Estimates, from a fitted model

For each compound: ML-estimated lattice constant a [Angstrom]; ML-estimated Debye θ [K]; ML-estimated highest phonon frequency [cm^-1]
Al43 Mo4 Yb6 (P6$_{3}$/mcm, hexagonal): 10.8, 413, 381
GaBa3Te2 (P63/mmc): 6.8, 167, 148
Cu1 Na1 S1 (P4/nmm, tetragonal): 3.89, 327, 281
Cd$_{0.7}$Mg$_{0.3}$Se (F-43m, cubic): 5.59, 196, 276
Nd2 Ru1 S2 (I4/mmm, tetragonal): 5.22, 266, 338
Be3 F12 Rb2 Zn2 (P2$_{1}$3, cubic): 9.0, 312, 858
Cd1 O24 P6 Sb2 Sc2 (R-3, rhombohedral): 9.1, 460, 1211
Ba2VB2H3F18 (P63/mmc): 8.2, 246, 1882
Co$_{0.66}$Fe$_{1.34}$CrGa (F-43m, cubic): 5.73, 423, 267
Cu2 Ge3 In6 Te14 (P-3m1, trigonal): 6.16, 172, 220
Eu1 O4 Tm1 (I4$_{1}$/amd, tetragonal): 6.29, 378, 686
N$_{1.06}$Nd$_{0.94}$Ni$_{7}$ (P6$_{3}$/mmc, hexagonal): 5.54, 368, 492
Ni5PdAs (P4/mmm): 3.95, 358, 298
F4 N1 Re1 (I4, tetragonal): 8.1, 187, 1215
Be1 Cr2 S4 (Fd-3m, cubic): 9.8, 449, 498
Co2 Hf4 O1 (Fd-3m, cubic): 12.1, 224, 420
Zr$_{0.9}$Ti$_{0.1}$Zn$_{2}$ (Fd-3m, cubic): 8.0, 337, 280
As1 In1 S1 (P2$_{1}$3, cubic): 6.22, 239, 298
YbHCu4 (F-43m): 6.9, 287, 537
LaH6B3Tl6N6O3 (P63/mcm): 8.9, 188, 2689
FeI$_{0.3}$Cl$_{2.7}$ (R-3, rhombohedral): 7.5, 188, 393
CeCuSi$_{0.42}$Ge$_{0.58}$ (I4$_{1}$md, tetragonal): 4.37, 294, 298
Ag2 Ge1 Rh1 (I-4m2, tetragonal): 4.91, 232, 215
K2Ga12S19 (R-3): 8.1, 273, 428